Values estimated by a neural network for real and hypothetical materials (not calculations).

Q: What does ML-HSE06 + SOC give for the interface of Al0.5625Ga0.4375As0.9375Sb0.0625 with AlSb0.8125As0.1875, coherently strained to (001)-oriented GaSb (remark: this method failed a lab check)?
A: The hole barrier from the first layer into the second is 0.00 eV.